Task: estimate the ML-r2SCAN result for AgPd2Ca3 (space group P21/m).
Answer: Young's modulus 55 GPa

Task: estimate the ML-r2SCAN result for Sc6CaBa2O12 (space group R-3c).
Answer: elastic constant (C33) 276 GPa

Q: What does ML-r2SCAN+SOC give for Al2KCsCl8 (space group R-3)?
A: The r2SCAN gap with the coupling is 6.32 eV.

Q: What does ML-r2SCAN give for MgAu3 (space group Pmmn)?
A: The reflectance (650 nm) is 85.4 %.

Q: What does ML-r2SCAN give for Sr3Ca2 (space group Cmcm)?
A: The states at Fermi level is 0.94 per eV per atom.

Task: estimate the ML-r2SCAN+rVV10 result for Ag4Ce3Na2Cl18 (space group C2/c).
Answer: predicted least direct gap 0.49 eV

Task: estimate the ML-r2SCAN+rVV10 result for Cs3Ni2Br7 (space group I4/mmm).
Answer: electron mass (in the ab plane) 0.94 m_e

Q: What does ML-r2SCAN give for Hf2Ti2AlGePRh (space group P63mc)?
A: The resistivity times mean free path along worst axis is 33.8 ×10⁻¹⁶ Ω m².

Q: What does ML-r2SCAN+rVV10 shifted to the HSE06 gap give for Ta2BaSe6 (space group P-31m)?
A: The refractive index at 589 nm (across c) is 4.08.

Q: What does ML-r2SCAN give for MoCeN2 (space group Pnma)?
A: The states at Fermi level is 0.396 per eV per atom.

Task: estimate the ML-r2SCAN result for CaNb2O5 (space group Cmcm).
Answer: absorption of a small sphere in water (700 to 1350 nm) 15.8 μm²/μm³

Task: estimate the ML-r2SCAN+U result for NiMgLaAcO6 (space group C2/m) (300 K).
Answer: frequency below which heat is carried (50%) 65.3 cm-1